Surrogate-model predictions

| compound | functional | remark | work of separation [J/m²] |
|---|---|---|---|
| film of ScAlN2(010) [wurtzite (10-10)] on AlInP2(100) [zincblende (110)] | estimated r2SCAN+rVV10 | - | 1.5 |
| film of Ta4N5(100) on PdGe(101) | estimated r2SCAN+rVV10 | - | 2.1 |
| Fm-3m LiI(110) on R-3m Ca2PI(10-14) | estimated r2SCAN+rVV10 | - | 0.4 |
| film of LaS(100) on TaB(111) | estimated r2SCAN+rVV10 | - | 1.8 |
| P-3m1 Ge2As2Te5(0001) on P2/c InTaO4(010) | estimated r2SCAN+rVV10 | - | 0.5 |
| interface between CoAl(110) and rhenium diboride-type ReB2(11−20) | estimated r2SCAN+rVV10 | this method has passed no lab check, and failed one on pairs that react | 4.5 |
| P-3m1 MgBr2(0001) on F-43m BAs(111)B | estimated r2SCAN+rVV10 | - | 0.2 |
| interface between Ce(001) and Mn5Si3-type Ti5Si3(10−10) | estimated r2SCAN+rVV10 | this method has passed no lab check, and failed one on pairs that react | 2.7 |
| interface between Au(111) and TiAl-terminated antiperovskite-type Ti3AlC(001) | estimated r2SCAN+rVV10 | this method has passed no lab check, and failed one on pairs that react | 3 |
| Fm-3m NbC(100) on P-43m Cu3VS4(110) | estimated r2SCAN+rVV10 | this method failed a lab check: work of separation | 1.1 |
| Pm-3n W(110) on Fd-3m SrPd2(111) | estimated r2SCAN+rVV10 | - | 2.7 |
| P-3m1 CaZn2As2(0001) on P-3m1 MgO2H2(0001) | estimated r2SCAN+rVV10 | - | 0.4 |
| interface between Ti(0001) and Ti-terminated 312 MAX-type Ti3AlC2(0001) | estimated r2SCAN+rVV10 | this method has passed no lab check, and failed one on pairs that react | 4.1 |
| film of AlAs(100) on Ga2AsP(001) [zincblende (100)] | estimated r2SCAN+rVV10 | - | 3 |
| film of PbZrO3(100) on SnF4(001) | estimated r2SCAN+rVV10 | - | 0.6 |
| Fm-3m Co2MnGe(110) on I41/amd YSi2(001) | estimated r2SCAN+rVV10 | - | 3.5 |
| film of Hf3Si2(110) on Sn(100) | estimated r2SCAN+rVV10 | - | 3.2 |
| I4/mcm W5Si3(110) on Fm-3m Na2Se(110) | estimated r2SCAN+rVV10 | this method failed a lab check: work of separation | 1.1 |
| film of PrCd(110) on RbErS2(0001) | estimated r2SCAN+rVV10 | this method failed a lab check: work of separation | 0.2 |
| film of Cu3TaTe4(110) on Li3Sb(110) | estimated r2SCAN+rVV10 | - | 0.9 |
| film of Ag(100) on SrSi6N8(010) | estimated r2SCAN+rVV10 | this method failed a lab check: work of separation | 1.2 |
| film of HoTl(111) on VP(10-10) | estimated r2SCAN+rVV10 | - | 2.2 |
| film of ThNi2(10-11) on Li2CeP2(0001) | estimated r2SCAN+rVV10 | this method failed a lab check: work of separation | 1.5 |
| film of SrHg(100) on Nb6C5(021) | estimated r2SCAN+rVV10 | - | 1.9 |
| Fm-3m Ir(110) on P42/nmc HfO2(001) | estimated r2SCAN+rVV10 | this method failed a lab check: work of separation | 1.7 |
| film of Sn(100) on cubic CdS(110) | estimated r2SCAN+rVV10 | this method failed a lab check: work of separation | 0.6 |
| interface between K(110) and C(110) (diamond type) | estimated r2SCAN+rVV10 | this method failed its lab check | 1.3 |
| film of SrMg(111) on SrSn(001) | estimated r2SCAN+rVV10 | - | 1.2 |
| film of VB(010) on zinc-blende BN(110) | estimated r2SCAN+rVV10 | this method failed a lab check: work of separation | 2.5 |
| Cmce Ga(001) on F-43m GaP(110) | estimated r2SCAN+rVV10 | this method failed a lab check: work of separation | 1 |
| film of BP(110) on Ca3WO6(010) | estimated r2SCAN+rVV10 | - | 1.6 |
| film of Al(100) on ZnTe(110) | estimated r2SCAN+rVV10 | this method failed a lab check: work of separation | 0.5 |